Surrogate-model predictions

According to ML-predicted r2SCAN+rVV10, MgAu(100) on a FeAl6(001) substrate has a work of separation per unit area of 2.48 J m-2.
At the ML-predicted r2SCAN+rVV10 level, K2PtCl6(100) on a ZnSe(110) substrate shows a work of separation per unit area of 0.17 J m-2.